Pmn21 Cu2CdSiS4(110) on Fd-3m Ge(110), fit 3
functional: ML-r2SCAN+rVV10 with HSE06 band edges
valence band offset (Cu$_2$CdSiS$_4$ relative to Ge): -1.26 eV

film of CdSnAs$_2$(110) [I$\bar{4}$2d] on BeSe(100) [F$\bar{4}$3m], lattice match 2
functional: ML-r2SCAN+rVV10 with HSE06 band edges
valence band offset (CdSnAs$_2$ relative to BeSe): 0.89 eV

film of SiO$_2$(101) [P4$_1$2$_1$2] on AlSb(111)B [F$\bar{4}$3m]
functional: ML-r2SCAN+rVV10 with HSE06 band edges
valence band offset (SiO$_2$ relative to AlSb): -3.97 eV

film of GaN(11$\bar{2}$0) [P6$_3$mc] on K$_2$SiF$_6$(110) [Fm$\bar{3}$m]
functional: ML-r2SCAN+rVV10 with HSE06 band edges
valence band offset (GaN relative to K$_2$SiF$_6$): 4.67 eV

R-3m Ba3P2O8(01-15) on Fm-3m K2PdCl6(100)
functional: ML-r2SCAN+rVV10 with HSE06 band edges
valence band offset (Ba$_3$P$_2$O$_8$ relative to K$_2$PdCl$_6$): 0.07 eV

film of AlAsO$_4$(0001) [P3$_1$21] on ZnF$_2$(100) [P4$_2$/mnm]
functional: ML-r2SCAN+rVV10 with HSE06 band edges
valence band offset (AlAsO$_4$ relative to ZnF$_2$): 1.06 eV

P-3m1 Ag2BaS2(0001) on F-43m ScPtSb(110)
functional: ML-r2SCAN+rVV10 with HSE06 band edges
valence band offset (Ag$_2$BaS$_2$ relative to ScPtSb): -1.83 eV

film of LiF(100) [Fm$\bar{3}$m] on In$_2$Ge$_2$O$_7$(111) [C2/m]
functional: ML-r2SCAN+rVV10 with HSE06 band edges
valence band offset (LiF relative to In$_2$Ge$_2$O$_7$): -1.94 eV

film of CuGaS$_2$(110) [I$\bar{4}$2d] on Ba$_2$GeO$_4$(10$\bar{1}$) [P2$_1$/c]
functional: ML-r2SCAN+rVV10 with HSE06 band edges
valence band offset (CuGaS$_2$ relative to Ba$_2$GeO$_4$): 2.56 eV

film of LuNbO$_4$(010) [C2/c] on CaSe(100) [Fm$\bar{3}$m]
functional: ML-r2SCAN+rVV10 with HSE06 band edges
valence band offset (LuNbO$_4$ relative to CaSe): -3.34 eV

film of PbI$_2$(0001) [P6$_3$mc] [4H polytype] on GdTaO$_4$(010) [P2/c]
functional: ML-r2SCAN+rVV10 with HSE06 band edges
remark: 4f levels left out
valence band offset (PbI$_2$ relative to GdTaO$_4$): 1.79 eV

Cmcm MgTi2O5(001) on Pbcn CaB2O4(101)
functional: ML-r2SCAN+rVV10 with HSE06 band edges
valence band offset (MgTi$_2$O$_5$ relative to CaB$_2$O$_4$): 0.60 eV

Pnnm RuSb2(010) on Pnma CaSnO3(001)
functional: ML-r2SCAN+rVV10 with HSE06 band edges
valence band offset (RuSb$_2$ relative to CaSnO$_3$): 2.99 eV

film of Ba$_3$P$_{14}$(011) [P2$_1$/c] on ZnSiO$_3$(100) [C2/c]
functional: ML-r2SCAN+rVV10 with HSE06 band edges
valence band offset (Ba$_3$P$_{14}$ relative to ZnSiO$_3$): 2.02 eV

film of RbLuSe$_2$(0001) [R$\bar{3}$m] on C(110) [Fd$\bar{3}$m]
functional: ML-r2SCAN+rVV10 with HSE06 band edges
valence band offset (RbLuSe$_2$ relative to C): 1.92 eV

Pnma GeSe(100) on Ia-3 Gd2O3(110)
functional: ML-r2SCAN+rVV10 with HSE06 band edges
remark: 4f levels left out
valence band offset (GeSe relative to Gd$_2$O$_3$): 2.82 eV